The accepted ML-estimated band gap of CsPbBr2.11Cl0.89 (#62) is 2.29 eV.
Example 2.3. Sb0.75As1.25Se3 has an ML-estimated band gap of 1.3 electron volts.